Estimated by a model fitted to DFT

scheelite-type CaZnF$_{4}$(112) on a hexagonal CaAgAs(10$\bar{1}$0) substrate | ML-predicted r2SCAN+rVV10 | ideal work of separation 1.1 J/m²